Q: What does ML-r2SCAN+rVV10 give for amorphous Al68Ti27La5 oxide (remark: a learned potential made the glass)?
A: The Young's modulus is 143 GPa.

Q: What does ML-HSE give for Rb₂Zn₃O₄ (No. 15)?
A: The predicted band gap is 3.12 eV.

Task: estimate the ML-r2SCAN+rVV10 with HSE06 band edges result for Fm-3m Al(110) deposited on R-3c GaBO₃(10-11) (remark: this method failed a lab check).
Answer: electron barrier 1.46 eV

Task: estimate the ML-r2SCAN+rVV10 result for 1L PtSe₂ supported on PtTe.
Answer: unrelaxed work of separation 0.35 J/m²

Q: What does ML-r2SCAN+rVV10 give for KI (P63mc) (remark: without LO-TO splitting)?
A: The highest zone-center phonon frequency is 124 cm-1.

Q: What does ML-r²SCAN give for the (100) face of AgInAl₄O₈ (No. 216)?
A: The surface energy is 1.32 J/m2.

Q: What does ML-r2SCAN with hybrid band edges give for a Si₃Ge channel with an a-Al₀.₅Si₀.₅N₁.₁₇ dielectric (remark: a learned potential made the glass; this method failed a lab check)?
A: The electron barrier is 1.49 eV.

Task: estimate the ML-r2SCAN+rVV10 result for the Sn(100)/TiSi₂(001) (C54 type) interface (remark: this method failed a lab check).
Answer: work of separation 1.60 J/m²